formula; symmetry; system; method; remark; result
Cu7In6O19; #2; -; ML-r²SCAN+U+rVV10; -; E_form -1.18 eV atom⁻¹
Y4RuIr; C2/c; -; ML-r2SCAN meta-GGA; -; E_form -0.51 eV atom⁻¹
MoIr on 4H-SiC(000-1); -; -; ML-r²SCAN with HSE06 band edges; this method failed a lab check; Schottky barrier Φn 1.08 eV
La2WO6; #14; -; ML-r²SCAN+U; without LO-TO splitting; top zone-centre optical mode 823 1/cm
Sr5Sc5Ge3N4(001) surface; #139; -; ML-r²SCAN+rVV10; -; work function Φ 2.37 eV
Ge3CrMo2B4(122) surface; #38; -; an ML model of the study of adsorption in HSE06 (starting from r²SCAN's structures); -; ΔE_ads(CO) at the HSE06 level -1.54 eV
junction between PbZr0.5Ti0.5O3 and potassium tantalate, strained to LaIn0.5Lu0.5O3 (001); -; -; an ML model of a dielectric-dependent hybrid + spin-orbit coupling; this method failed a lab check; valence-band offset (PbZr0.5Ti0.5O3 minus KTaO3) 0.67 eV
Fd-3m Ag2MoO4(110) on R3m InGaZnO4(11-20); -; -; ML-r²SCAN+rVV10; this method failed a lab check; W_sep 1.06 J m-2
TmBi3; #221; -; ML-r2SCAN meta-GGA; -; bulk resistivity at room temperature 38.0 μΩ cm
Pnma PtSi(011) on Cmc21 BaMgF4(010); -; -; ML-r²SCAN+rVV10; this method failed a lab check; W_sep 0.51 J m-2
P-6m2 tungsten carbide (11-20) covered by P63/mmc beryllium (0001); -; -; ML-r²SCAN+rVV10; this method failed a lab check; W_sep 3.96 J m-2
Pb2VO2(SeO3)2Cl; #4; -; ML-r2SCAN meta-GGA; -; CBM effective mass 3.7 m_e
Ag2In2Te3Se; #5; -; ML-HSE06 hybrid DFT; -; ε_inf 8.3
Mg5Pt4Y; #123; -; ML-r2SCAN meta-GGA; -; bulk modulus B 97 GPa
P6/mmm yttrium disilicide (11-20) contact to R3m indium monoselenide (0001); -; -; ML-r²SCAN+rVV10 with HSE06 band edges; this method failed a lab check; Schottky barrier Φn -0.38 eV
CaYTe2; Fd-3m; -; ML-r2SCAN meta-GGA; -; E_form -1.72 eV atom⁻¹
K2AgNbSe4; #70; -; ML-r²SCAN+rVV10; -; CBM effective mass 2.30 m_e
CoSb3Se6; #148; -; ML-r2SCAN meta-GGA; -; plasma frequency 1.10 eV
Cd3GaHgAu3O8; #4; -; ML-r2SCAN meta-GGA; -; bulk modulus B 100 GPa
Sr3Cr(PO3)3; #57; -; ML-r²SCAN+U and HSE06; -; static dielectric constant ε0 9.0
CsClF(001) surface; #139; from the bulk band edges; ML-HSE06 hybrid DFT; -; ionization energy 6.41 eV
LaDy3S6; #11; holmium replacing sulfur, in the growth limit that most favours this defect; ML-r²SCAN with HSE06 band edges; further charges may be stable; defect formation energy with EF halfway between the VBM and CBM 0.75 eV
RaSr3Zr4O12; #6; -; ML-r2SCAN meta-GGA; -; average lattice thermal conductivity κL at 300 K without isotope scattering (Boltzmann transport equation, r2SCAN) 2.69 W/(m·K)
junction between AlGaN (50% Al) and InGaN (18.75% In), strained to ZnO (0001); -; -; ML-HSE06 + spin-orbit coupling; this method failed a lab check; valence-band offset (Al0.5Ga0.5N minus In0.1875Ga0.8125N) -0.41 eV